Machine-learning estimates, not calculations

P63/mmc Ti(0001) on Pnma PbCl2(100)
functional: ML-r2SCAN+rVV10
remark: this method failed a lab check: work of separation
interface separation energy: 2.21 J/m2

cubic Cu3TaSe4 (110)/cubic MgSe (100)
functional: ML-r2SCAN+rVV10
interface separation energy: 0.53 J/m2

P42/mnm Ti2N(110) on Fm-3m Al(110)
functional: ML-r2SCAN+rVV10
interface separation energy: 3.54 J/m2

γ′-Cu3Al (100)/trigonal TiTe2 (0001)
functional: ML-r2SCAN+rVV10
interface separation energy: 0.87 J/m2

I4/m Ta4N5(100) on I4/mmm Ba2ZnN2(101)
functional: ML-r2SCAN+rVV10
remark: this method failed a lab check: work of separation
interface separation energy: 2.31 J/m2

orthorhombic Ir2Si (010)/cementite-type Cr3C (011)
functional: ML-r2SCAN+rVV10
interface separation energy: 5.21 J/m2

cubic DyH2 (110)/tetragonal BaWO4 (101)
functional: ML-r2SCAN+rVV10
remark: this method failed a lab check: work of separation
interface separation energy: 0.82 J/m2

cubic TiN (100)/orthorhombic Ag2GeS3 (110)
functional: ML-r2SCAN+rVV10
remark: this method failed a lab check: work of separation
interface separation energy: 1.18 J/m2

hexagonal ScTe (10-10)/hexagonal Re (10-10)
functional: ML-r2SCAN+rVV10
interface separation energy: 1.76 J/m2

Ga(010) on Sr-ended SrHfO3(101) (orthorhombic perovskite structure)
functional: ML-r2SCAN+rVV10
remark: this method failed a lab check: a work of adhesion's change between two substrates
work of interfacial separation per unit area: 0.91 J/m2

bcc W (110)/tetragonal CoSn2 (101)
functional: ML-r2SCAN+rVV10
interface separation energy: 3.4 J/m2

bcc V (110)/hexagonal Li3P (0001)
functional: ML-r2SCAN+rVV10
remark: this method failed a lab check: work of separation
interface separation energy: 1.42 J/m2

cubic CoGa (110)/cubic YP (100)
functional: ML-r2SCAN+rVV10
interface separation energy: 1.69 J/m2

CsCl-type HoHg (100)/cubic Li2Te (110)
functional: ML-r2SCAN+rVV10
remark: this method failed a lab check: work of separation
interface separation energy: 1.02 J/m2

MnP-structured NiGe (210) with an Au (111) overlayer
functional: ML-r2SCAN+rVV10
remark: this method has passed no lab check, and failed one on pairs that react
work of interfacial separation per unit area: 2.09 J/m2

B27-TiB (210)/tetragonal NbTe4 (111)
functional: ML-r2SCAN+rVV10
interface separation energy: 2.08 J/m2

tetragonal TiH2 (101)/hexagonal Ta3AlC2 (0001)
functional: ML-r2SCAN+rVV10
interface separation energy: 4.29 J/m2

monoclinic MoO2 (010)/hexagonal YB2 (11-20)
functional: ML-r2SCAN+rVV10
interface separation energy: 2.14 J/m2

Rh(111) on TiSi2(010) (C49 structure)
functional: ML-r2SCAN+rVV10
remark: this method has passed no lab check, and failed one on pairs that react
work of interfacial separation per unit area: 4.88 J/m2

monoclinic Pt3Si (10-1)/rock-salt LaBi (100)
functional: ML-r2SCAN+rVV10
interface separation energy: 2.1 J/m2

fcc Cu (100)/orthorhombic Ir2Si (010)
functional: ML-r2SCAN+rVV10
interface separation energy: 4.2 J/m2

trigonal MgCl2 (0001)/hexagonal YCuO2 (11-20)
functional: ML-r2SCAN+rVV10
interface separation energy: 0.35 J/m2

C40 TaGe2 (10-10)/orthorhombic NiSi (011)
functional: ML-r2SCAN+rVV10
interface separation energy: 3.31 J/m2

cubic BaMoO3 (100)/cubic HfPdSn (100)
functional: ML-r2SCAN+rVV10
remark: this method failed a lab check: work of separation
interface separation energy: 1.75 J/m2